At the ML-r²SCAN+rVV10 with HSE06 band edges level, F-43m InP(110) on P-4m2 CdZnTe2(100) [zincblende (110)] shows a valence offset (film less substrate) of -0.26 eV. At the ML-r²SCAN+rVV10 with HSE06 band edges level, the InSb(110)/InGaN₂(010) [wurtzite (10-10)] heterojunction shows a valence offset (film less substrate) of 1.34 eV. According to ML-r²SCAN+rVV10 with HSE06 band edges, the GaS(0001)/K₂S₃(110) heterojunction has a valence offset (film less substrate) of -1.26 eV. According to ML-r²SCAN+rVV10 with HSE06 band edges, the hexagonal CuAlO₂(101̄0)/ZnP₂(001) heterojunction has a valence offset (film less substrate) of -0.98 eV. At the ML-r²SCAN+rVV10 with HSE06 band edges level, the CaZrO₃(010)/MgBr₂(0001) heterojunction shows a valence offset (film less substrate) of 1.48 eV. At the ML-r²SCAN+rVV10 with HSE06 band edges level, the CsAgO(110)/BeO(101̄0) heterojunction, coincidence cell 2 shows a valence offset (film less substrate) of 2.68 eV. At the ML-r²SCAN+rVV10 with HSE06 band edges level, the BeSe(110)/ZnSe(110) heterojunction shows a valence offset (film less substrate) of -0.16 eV. At the ML-r²SCAN+rVV10 with HSE06 band edges level, the Cu₃VSe₄(100)/CaCN₂(112̄0) heterojunction shows a valence offset (film less substrate) of 0.45 eV. According to ML-r²SCAN+rVV10 with HSE06 band edges, the AgCl(100)/AlSb(110) heterojunction has a valence offset (film less substrate) of -1.78 eV. According to ML-r²SCAN+rVV10 with HSE06 band edges, the RbBr(100)/hexagonal BN(0001) heterojunction has a valence offset (film less substrate) of 0.33 eV. At the ML-r²SCAN+rVV10 with HSE06 band edges level, the SrO(100)/RuAl₂(101) heterojunction shows a valence offset (film less substrate) of -3.69 eV. At the ML-r²SCAN+rVV10 with HSE06 band edges level, the Cu₃TaS₄(110)/Cu₃NbS₄(110) heterojunction shows a valence offset (film less substrate) of 0.08 eV. At the ML-r²SCAN+rVV10 with HSE06 band edges level, the ZnTe(110)/orthorhombic CsPbBr₃(010) heterojunction shows a valence offset (film less substrate) of 0.66 eV. According to ML-r²SCAN+rVV10 with HSE06 band edges, the Ca₂AsI(101̄1)/Sm₂O₂S(011̄1) heterojunction (remark: 4f levels left out) has a valence offset (film less substrate) of 1.80 eV. According to ML-r²SCAN+rVV10 with HSE06 band edges, the NaF(100)/SrBr₂(001) heterojunction has a valence offset (film less substrate) of -2.59 eV. At the ML-r²SCAN+rVV10 with HSE06 band edges level, the rhombohedral Al₂O₃(0001)/FeAs₂(010) heterojunction shows a valence offset (film less substrate) of -1.65 eV.